a-Ge0.7Zr0.3O2 gate dielectric on InGaSb2 / ML-r2SCAN with hybrid band edges (remark: a learned potential made the glass; this method failed a lab check) / electron barrier: 2.1 eV
a-Ba2Sm2O5 gate dielectric on 4H-SiC / ML-r2SCAN with hybrid band edges (remark: a learned potential made the glass; this method failed a lab check; 4f levels left out) / electron barrier: -0.4 eV
a-B0.7Sc0.3O0.91N0.39 gate dielectric on Si / ML-r2SCAN with hybrid band edges (remark: a learned potential made the glass; this method failed a lab check) / electron barrier: 2.3 eV
a-Y0.7Zr0.3O1.65 gate dielectric on 4H-SiC / ML-r2SCAN with hybrid band edges (remark: a learned potential made the glass; this method failed a lab check) / electron barrier: 0.2 eV
a-Ga0.5Ta0.5O1.45N0.36 gate dielectric on GaN / ML-r2SCAN with hybrid band edges (remark: a learned potential made the glass; this method failed a lab check) / electron barrier: 1.2 eV
a-Zr0.9La0.1O1.67N0.19 gate dielectric on 3C-SiC / ML-r2SCAN with hybrid band edges (remark: a learned potential made the glass; this method failed a lab check) / electron barrier: 1.8 eV
a-Dy0.5Si0.5O1.27N0.32 gate dielectric on GaN / ML-r2SCAN with hybrid band edges (remark: a learned potential made the glass; this method failed a lab check; 4f levels left out) / electron barrier: 2.3 eV
a-Si0.6Zn0.4O0.97N0.42 gate dielectric on InGaSb2 / ML-r2SCAN with hybrid band edges (remark: a learned potential made the glass; this method failed a lab check) / electron barrier: 2.6 eV
amorphous HfSrO3 on Si3Ge / ML-r2SCAN with hybrid band edges (remark: a learned potential made the glass; this method failed a lab check) / electron barrier: 1.8 eV
a-Ta0.6Y0.4O2.1 gate dielectric on ML WSe2 / ML-r2SCAN with hybrid band edges (remark: a learned potential made the glass; this method failed a lab check) / electron barrier: 1.1 eV
a-Sc0.7Y0.3O1.5 gate dielectric on SiGe3 / ML-r2SCAN with hybrid band edges (remark: a learned potential made the glass; this method failed a lab check) / electron barrier: 2.4 eV
a-Ca0.6Zr0.4O1.4 gate dielectric on GaN / ML-r2SCAN with hybrid band edges (remark: a learned potential made the glass; this method failed a lab check) / electron barrier: 1.6 eV
a-Er2Zn2O5 gate dielectric on 4H-SiC / ML-r2SCAN with hybrid band edges (remark: a learned potential made the glass; this method failed a lab check; 4f levels left out) / electron barrier: -0.9 eV
a-Ba0.9Zr0.1O1.1 gate dielectric on 4H-SiC / ML-r2SCAN with hybrid band edges (remark: a learned potential made the glass; this method failed a lab check) / electron barrier: -0.4 eV
a-Si0.8P0.2O1.9 gate dielectric on Ge / ML-r2SCAN with hybrid band edges (remark: a learned potential made the glass; this method failed a lab check) / electron barrier: 4.4 eV
a-Zn0.6In0.4O1.2 gate dielectric on GaP / ML-r2SCAN with hybrid band edges (remark: a learned potential made the glass; this method failed a lab check) / electron barrier: -1.5 eV
a-Al0.8Tm0.2O1.5 gate dielectric on GaN / ML-r2SCAN with hybrid band edges (remark: a learned potential made the glass; this method failed a lab check; 4f levels left out) / electron barrier: 2.3 eV
a-Dy0.5Sn0.5O1.07N0.46 gate dielectric on 4H-SiC / ML-r2SCAN with hybrid band edges (remark: a learned potential made the glass; this method failed a lab check; 4f levels left out) / electron barrier: -1.3 eV
a-Zr0.8In0.2O1.63N0.18 gate dielectric on 4H-SiC / ML-r2SCAN with hybrid band edges (remark: a learned potential made the glass; this method failed a lab check) / electron barrier: -0.2 eV
amorphous Ho2O3 on Si / ML-r2SCAN with hybrid band edges (remark: a learned potential made the glass; this method failed a lab check; 4f levels left out) / electron barrier: 1.5 eV
a-In0.5Si0.5O1.07N0.46 gate dielectric on SiGe / ML-r2SCAN with hybrid band edges (remark: a learned potential made the glass; this method failed a lab check) / electron barrier: 0.1 eV
a-AlSmO3 gate dielectric on ML MoSe2 / ML-r2SCAN with hybrid band edges (remark: a learned potential made the glass; this method failed a lab check; 4f levels left out) / electron barrier: 2.7 eV
amorphous Al2Si2S7 on GaN / ML-r2SCAN with hybrid band edges (remark: a learned potential made the glass; this method failed a lab check) / electron barrier: 2.3 eV
a-La0.6Sc0.4O1.5 gate dielectric on GaN / ML-r2SCAN with hybrid band edges (remark: a learned potential made the glass; this method failed a lab check) / electron barrier: 1.7 eV
a-Sc0.8Nd0.2O1.29N0.14 gate dielectric on GaN / ML-r2SCAN with hybrid band edges (remark: a learned potential made the glass; this method failed a lab check; 4f levels left out) / electron barrier: 1.5 eV
amorphous Hf0.6Y0.4O1.8 on monolayer MoTe2 / ML-r2SCAN with hybrid band edges (remark: a learned potential made the glass; this method failed a lab check) / electron barrier: 2.3 eV
amorphous Ho2O3 on monolayer WS2 / ML-r2SCAN with hybrid band edges (remark: a learned potential made the glass; this method failed a lab check; 4f levels left out) / electron barrier: 2.9 eV
amorphous Sm0.8Ta0.2O1.7 on 4H-SiC / ML-r2SCAN with hybrid band edges (remark: a learned potential made the glass; this method failed a lab check; 4f levels left out) / electron barrier: 0.1 eV
amorphous Si0.6Ba0.4O0.97N0.42 on InAs / ML-r2SCAN with hybrid band edges (remark: a learned potential made the glass; this method failed a lab check) / electron barrier: 3.4 eV
a-Si0.7V0.3O2.15 gate dielectric on ML WSe2 / ML-r2SCAN with hybrid band edges (remark: a learned potential made the glass; this method failed a lab check) / electron barrier: 0.5 eV
a-Sm0.8Nb0.2O1.7 gate dielectric on GaN / ML-r2SCAN with hybrid band edges (remark: a learned potential made the glass; this method failed a lab check; 4f levels left out) / electron barrier: 1.3 eV
a-Hf0.9Mg0.1O1.9 gate dielectric on ML MoS2 / ML-r2SCAN with hybrid band edges (remark: a learned potential made the glass; this method failed a lab check) / electron barrier: 2.5 eV